Machine-learning estimates, not calculations

| Crystal | Theory | Remark | W_sep [J m⁻²] |
|---|---|---|---|
| RuAl(110) bonded to SrVO₃(110) | estimated r2SCAN+rVV10 | this method has passed no lab check, and failed one on pairs that react | 1.8 |
| CuBSe₂(110) on a CuGaO₂(011̄2) substrate | estimated r2SCAN+rVV10 | - | 0.46 |
| PtGe₂(010) on a Ra(110) substrate | estimated r2SCAN+rVV10 | - | 1.78 |
| Ta(110) bonded to CaSnO₃(001) | estimated r2SCAN+rVV10 | this method failed a lab check: a work of adhesion's change between two substrates | 4.23 |
| Ni(110) on a SiO₂(100) [P4₁2₁2] substrate | estimated r2SCAN+rVV10 | this method failed a lab check: work of separation | 2.54 |
| Bi₂In₄S₉(100) on a CuCl(110) substrate | estimated r2SCAN+rVV10 | - | 0.38 |
| CsN₃(100) on a CaF₂(111) substrate | estimated r2SCAN+rVV10 | - | 0.35 |
| Nb(110) on TaC(110) (rock salt structure) | estimated r2SCAN+rVV10 | this method has passed no lab check, and failed one on pairs that react | 5.27 |
| Nb₃B₂(110) on a HoHg(111) substrate | estimated r2SCAN+rVV10 | - | 3.36 |
| NiAl(110) on a Hf₅Al₃N(101̄1) substrate | estimated r2SCAN+rVV10 | - | 3.02 |
| GdVO₄(100) on a Cu₂HgSiSe₄(110) substrate | estimated r2SCAN+rVV10 | - | 0.34 |
| RuSe₂(100) on a ZnGa₂O₄(100) substrate | estimated r2SCAN+rVV10 | - | 1.66 |
| Fe(100) on a SrPd₂(111) substrate | estimated r2SCAN+rVV10 | - | 1.78 |
| TaAs(001) on an InBO₃(101̄1) substrate | estimated r2SCAN+rVV10 | this method failed a lab check: work of separation | 2.23 |
| P21/m PbTi3O7(001) on R-3m RbTmO2(10-14) | estimated r2SCAN+rVV10 | - | 1.61 |
| P4/mmm NbIr(110) on Fd-3m Ge(100) | estimated r2SCAN+rVV10 | this method failed a lab check: work of separation | 4.19 |
| Ce(111) bonded to B-ended Mo₂B(001) | estimated r2SCAN+rVV10 | this method has passed no lab check, and failed one on pairs that react | 3.45 |
| PtSb(101̄1) on a Pd₁₃Te₃(100) substrate | estimated r2SCAN+rVV10 | - | 2.59 |
| RuAl(100) on a Zr₂Si(211) substrate | estimated r2SCAN+rVV10 | - | 5.58 |
| hexagonal C(0001) on an AgCu₂PS₄(010) substrate | estimated r2SCAN+rVV10 | this method failed a lab check: work of separation | 0.28 |
| MgAu(110) on a SiC₂N₄(110) substrate | estimated r2SCAN+rVV10 | this method failed a lab check: work of separation | 0.61 |
| Fm-3m LaH2(111) on P4/mbm Ta3B2(111) | estimated r2SCAN+rVV10 | - | 2.35 |
| Ag(111) on a TbZn(110) substrate | estimated r2SCAN+rVV10 | - | 2.16 |
| HfSi₂(010) on a PdSe₂(001) substrate | estimated r2SCAN+rVV10 | this method failed a lab check: work of separation | 1.94 |
| monoclinic BiVO₄(110) on a CuPN₂(110) substrate | estimated r2SCAN+rVV10 | - | 0.76 |
| CuAu(101) bonded to N-ended MoN(112̄0) | estimated r2SCAN+rVV10 | this method has passed no lab check, and failed one on pairs that react | 1.56 |
| AgMg(110) on NbSi2(0001) (C40 structure) | estimated r2SCAN+rVV10 | this method has passed no lab check, and failed one on pairs that react | 2.29 |
| Fddd TiSi2(010) on P3221 SiO2(10-10) | estimated r2SCAN+rVV10 | this method failed a lab check: work of separation | 2.12 |
| HfSi₂(010) on a NiO(100) substrate | estimated r2SCAN+rVV10 | this method failed a lab check: work of separation | 1.3 |
| NiS(112̄0) on a Mg₂NF(101) substrate | estimated r2SCAN+rVV10 | this method failed a lab check: work of separation | 1.17 |
| SrHCl(001) on a ThOS(001) substrate | estimated r2SCAN+rVV10 | - | 0.81 |
| CuAu(110) on a Sr₄As₂O(001) substrate | estimated r2SCAN+rVV10 | this method failed a lab check: work of separation | 1.32 |